Rough figures, taken from calculations and perturbed at random

{"compound": "monoclinic HfO2", "system": "V_Hf vacancy beside W on the Hf site", "method": "approximate HSE06", "remark": "W_Hf–v_Hf can rearrange into a lower defect; v_Hf(-4) may not be converged", "binding energy for W_Hf(+1) + v_Hf(-4) → W_Hf–v_Hf(-3) [eV]": 1.66}